Approximate values: calculated results with some random noise added.

Approximate r2SCAN with HSE06 band edges puts the p-type SBH for a Ti$_{2}$N contact to 6H-SiC (000$\bar{1}$) (remark: this method failed its lab check) at 1.35 eV.
When the interface of β-Ga$_{2}$O$_{3}$ with β-AlIn$_{0.5}$Ga$_{0.5}$O$_{3}$ on β-Ga$_{2}$O$_{3}$($\bar{2}$01) (remark: this method failed a lab check: barrier for holes) is treated with approximate dielectric-dependent hybrid+SOC, the valence band offset (β-Ga$_{2}$O$_{3}$ relative to β-AlIn$_{0.5}$Ga$_{0.5}$O$_{3}$) is -0.26 eV.
Approximate DFT-r2SCAN puts the change in band lineup (Al$_{0.25}$Ga$_{0.75}$As minus GaAs) for substitutional Sb on the As site at the Al$_{0.25}$Ga$_{0.75}$As/GaAs(001) interface (sheet concentration of 0.78×10¹⁴ atoms/cm²) at about 0.0 eV.
At the approximate DFT-HSE06 level, the E$_{bind}$ for Fermi level at the conduction band minimum (positive if bound) for B substituting for Ga complexed with interstitial Li in GaN is about -0.10 eV.
Using approximate dielectric-dependent hybrid+SOC, we find that the valence band offset (β-In$_{0.25}$Ga$_{1.75}$O$_{3}$ relative to β-Al$_{0.25}$Ga$_{1.75}$O$_{3}$) for the interface of β-In$_{0.25}$Ga$_{1.75}$O$_{3}$ with β-Al$_{0.25}$Ga$_{1.75}$O$_{3}$ on β-In$_{0.25}$Ga$_{1.75}$O$_{3}$(001) (remark: this method failed a lab check: barrier for holes) is 0.0 eV.
